Machine-learning estimates, not calculations

Crystal & Space group & Case & Theory & Remark & Result \\
\hline
diamond cubic Si & Fd-3m & interstitial Cr next to interstitial Na & ML-DFT-HSE06 & - & binding energy (positive if they attract) (Fermi level at the valence band's top) -0.18 eV \\
beta-Si$_3$N$_4$ & #176 & zinc-chromium pair ($\mathrm{Zn_{Si}}$–$\mathrm{Cr_{i}}$) & ML-predicted DFT-HSE06 & shallow levels aren't counted & transition level above valence band (0/-1) 2.72 eV \\
ZrO$_2$ & #137 & silver interstitial migration, tetragonal, q = +1 & surrogate DFT-r2SCAN & - & migration barrier 1.64 eV \\
bixbyite In2O3 & Ia-3 & Mn on In's site next to Sn on In's site & estimated DFT-HSE06 & - & binding energy (positive if they attract) (Fermi level at mid-gap) -0.14 eV \\
HfZrO$_4$ & #7 & arsenic-magnesium pair ($\mathrm{As_{Zr}}$–$\mathrm{Mg_{Zr}}$), ordered alloy structure & ML-DFT-HSE06 & - & binding energy (positive if they attract) (Fermi level at mid-gap) 0.59 eV \\
GaAs & - & fluorine-magnesium pair ($\mathrm{F_{As}}$–$\mathrm{Mg_{Ga}}$) & ML-estimated DFT-HSE06 & - & binding energy (positive if they attract) (F_As(0) + Mg_Ga(-1) → F_As–Mg_Ga(-1)) 1.15 eV \\
InP & - & pair made of niobium on the indium site and vanadium in an interstitial position & ML-estimated DFT-HSE06 & shallow levels aren't counted & transition level above valence band (+2/+1) 0.59 eV \\
CuAu-type InGaAs$_2$ & - & cadmium-chromium pair ($\mathrm{Cd_{Ga}}$–$\mathrm{Cr_{i}}$), ordered alloy structure & surrogate DFT-HSE06 & - & binding energy (positive if they attract) (Cd_Ga(-1) + Cr_i(+1) → Cd_Ga–Cr_i(0)) 0.47 eV \\
α-Al2O3 & R-3c & Li on Al's site next to Se on O's site & ML-estimated DFT-HSE06 & shallow levels aren't counted & transition level above valence band (+4/+3) 0.7 eV \\
α-SnO & P4/nmm & Fe on Sn's site next to interstitial N & estimated DFT-HSE06 & - & binding energy (positive if they attract) (Fermi level at the valence band's top) 0.23 eV \\
LiTaO$_3$ & #161 & vacancy-assisted diffusion of substitutional selenium on oxygen sites, rhombohedral, q = 0 & ML-predicted DFT-r2SCAN & - & migration barrier 3.58 eV \\
monoclinic Ga$_2$O$_3$ & - & boron-calcium pair ($\mathrm{B_{Ga}}$–$\mathrm{Ca_{Ga}}$) & estimated DFT-HSE06 & - & binding energy (positive if they attract) (B_Ga(0) + Ca_Ga(0) → B_Ga–Ca_Ga(0)) 0.91 eV \\
Cu$_2$O & #224 & lanthanum interstitial migration, cuprite, q = +3 & ML-DFT-r2SCAN & - & migration barrier 0.9 eV \\
zinc-blende AlAs & F-43m & F on As's site next to interstitial C & ML-predicted DFT-HSE06 & shallow levels aren't counted & transition level below conduction band (+1/0) 1.64 eV \\
zinc blende ZnS & - & sodium-antimony pair ($\mathrm{Na_{Zn}}$–$\mathrm{Sb_{Zn}}$) & estimated DFT-HSE06 & - & binding energy (positive if they attract) (Na_Zn(-1) + Sb_Zn(-1) → Na_Zn–Sb_Zn(-2)) -0.29 eV \\
ZrSiO$_4$ & #141 & vacancy-assisted diffusion of substitutional carbon on oxygen sites, zircon-type, q = 0 & ML-predicted DFT-r2SCAN & - & migration barrier 2.18 eV \\
C & #227 & tin-copper pair ($\mathrm{Sn_{C}}$–$\mathrm{Cu_{i}}$) & ML-estimated DFT-HSE06 & shallow levels aren't counted & transition level above valence band (+1/0) 3.4 eV \\
ZnTe & - & silver-manganese pair ($\mathrm{Ag_{Zn}}$–$\mathrm{Mn_{Zn}}$) & estimated DFT-HSE06 & - & binding energy (positive if they attract) (Ag_Zn(-1) + Mn_Zn(-1) → Ag_Zn–Mn_Zn(-2)) -0.27 eV \\
GaN & - & iron interstitial migration, q = +3 & ML-DFT-r2SCAN & - & migration barrier 1.48 eV \\
La$_2$O$_3$ & #164 & bromine interstitial migration, hexagonal, q = +3 & ML-predicted DFT-HSE06 & - & migration barrier 1.54 eV \\
HfSiO4 & I41/amd & Br migration by the interstitial mechanism, zircon-type, charge +3 & surrogate DFT-r2SCAN & - & migration barrier 1.18 eV \\
wurtzite ZnO & P63mc & interstitial Be next to interstitial H & surrogate DFT-HSE06 & - & binding energy (positive if they attract) (Be_i(+2) + H_i(+1) + 2 e⁻ → Be_i–H_i(+1)) -0.27 eV \\
monoclinic HfO$_2$ & #14 & iron-zirconium pair ($\mathrm{Fe_{Hf}}$–$\mathrm{Zr_{Hf}}$) & surrogate DFT-HSE06 & shallow levels aren't counted & transition level above valence band (0/-1) 1.14 eV \\
wurtzite BeO & #186 & carbon-scandium pair ($\mathrm{C_{O}}$–$\mathrm{Sc_{Be}}$) & ML-DFT-HSE06 & - & binding energy (positive if they attract) (C_O(-1) + Sc_Be(+1) → C_O–Sc_Be(0)) 1.88 eV \\